Machine-learning estimates, not calculations

compound & system & theory & remark & transition level above valence band (-2/-3) [eV] \\
\hline
ferroelectric orthorhombic HfO2 & complex of an extra, interstitial Hf atom and interstitial Ni & surrogate HSE06 & shallow levels aren't counted & 5.54 \\